Machine-learning estimates, not calculations

[estimated r2SCAN+rVV10] titanium silicon carbide (0001)/copper aluminum ditelluride (103) junction (remark: this method failed a lab check: work of separation): work of separation = 2.83 J/m^2
[estimated r2SCAN+rVV10] Ni(001) on BaO(001) (rock salt structure) (remark: this method failed a lab check: a work of adhesion's change between two substrates): work of separation = 1.13 J/m^2
[estimated r2SCAN+rVV10] R-3m Bi(01-12) on C2/m In2Ge2O7(010) (remark: this method failed a lab check: work of separation): work of separation = 0.8 J/m^2
[estimated r2SCAN+rVV10] FeNi3(111)/hexagonal lanthanum(0001) junction: work of separation = 3.41 J/m^2
[estimated r2SCAN+rVV10] zirconium digermanide (010)/tin monoxide (001) junction (remark: this method failed a lab check: work of separation): work of separation = 1.39 J/m^2
[estimated r2SCAN+rVV10] aluminum antimonide (111)B/CaCd2P2(0001) junction: work of separation = 1.15 J/m^2
[estimated r2SCAN+rVV10] Pbcn V2C(010) on P-31m CaSb2O6(11-20) (remark: this method failed a lab check: work of separation): work of separation = 4.73 J/m^2
[estimated r2SCAN+rVV10] sodium(110) on top of SnO2-terminated barium stannate (001) (remark: this method failed a lab check: a work of adhesion's change between two substrates): work of separation = 1.83 J/m^2